# Machine-learning estimates for real and hypothetical materials (not first-principles results)

When I222 Ag2BaSnS4(001) on P-62m Pd2Si(0001) is calculated with ML-r2SCAN+rVV10 (remark: this method failed a lab check), the work of interfacial separation is 1.29 J m-2.
When Fddd RuAl2(111) on I4/mmm Ca2ZnN2(001) is calculated with ML-r2SCAN+rVV10 (remark: this method failed a lab check), the work of interfacial separation is 1.65 J m-2.
When MgTe(10-10) [P63mc] on Sb2Te(0001) [P-3m1] is calculated with ML-r2SCAN+rVV10 (remark: this method failed a lab check), the work of interfacial separation is 0.32 J m-2.
When Al2Ge2O7(11-1) [C2/c] on La2Hf2O7(110) [Fd-3m] is calculated with ML-r2SCAN+rVV10 (remark: this method failed a lab check), the work of interfacial separation is 1.14 J m-2.
When Fm-3m BaF2(110) on P4/nmm BaHI(001) is calculated with ML-r2SCAN+rVV10 (remark: this method failed a lab check), the work of interfacial separation is 0.20 J m-2.
When BP(110) [F-43m] on RbDyS2(10-11) [R-3m] is calculated with ML-r2SCAN+rVV10 (remark: this method failed a lab check), the work of interfacial separation is 0.45 J m-2.
When BaF2(110) [Fm-3m] on YPd3(110) [Pm-3m] is calculated with ML-r2SCAN+rVV10 (remark: this method failed a lab check), the work of interfacial separation is 1.28 J m-2.
When Cs2TeCl6(111) [Fm-3m] on CaHBr(001) [P4/nmm] is calculated with ML-r2SCAN+rVV10 (remark: this method failed a lab check), the work of interfacial separation is 0.20 J m-2.
We ran ML-r2SCAN+rVV10 on Mo3Al2C(100) [P4132] on NiSi(111) [Pnma] (remark: this method failed a lab check) and found that its work of interfacial separation is 4.09 J m-2.
When Sb2S3(100) [Pnma] on GaSe(0001) [P-6m2] is calculated with ML-r2SCAN+rVV10 (remark: this method failed a lab check), the work of interfacial separation is 0.20 J m-2.
When I4/mmm Ca4Bi2O(001) on I41/a BaMoO4(001) is calculated with ML-r2SCAN+rVV10 (remark: this method failed a lab check), the work of interfacial separation is 0.79 J m-2.
We ran ML-r2SCAN+rVV10 on Sb2Te(0001) [P-3m1] on MoTe2(0001) [P63/mmc] (remark: this method failed a lab check) and found that its work of interfacial separation is 0.31 J m-2.